Q: What does ML-DD-RSH-CAM give for a tin atom occupying a sodium lattice site (Sn(Na)) in orthorhombic sodium tantalum tungsten sulfide NaTaWS4 in Pmmn (remark: further charges may be stable)?
A: The charge-state transition level (+/0) referenced to the VBM is 1.48 eV.

Task: estimate the ML-r²SCAN result for monoclinic Ag3C12La3N24Si2Sn in P21/c.
Answer: ε∞ 3.72